Estimates for ideal, clean interfaces

Calculations on the Im-3m Na (100)/Fm-3m HfO2 (111) interface with surrogate r²SCAN+rVV10 (remark: this method failed a lab check: work of separation) yield a separation work of 0.62 J/m².
With surrogate r²SCAN+rVV10, we obtain for a Ce (001)/wurtzite-structured ZnO (10−10) stack (remark: this method failed a lab check: a work of adhesion's change between two substrates) an ideal work of separation (W_sep) of 2.19 J/m².
With surrogate r²SCAN+rVV10, we obtain for the Pm-3m ZrIr3 (111)/R-3m Cs2O (0001) interface (remark: this method failed a lab check: work of separation) a separation work of 0.69 J/m².
Calculations on the Im-3m Mo (111)/P-3m1 Ni2In3 (10-10) interface with surrogate r²SCAN+rVV10 yield a separation work of 3.82 J/m².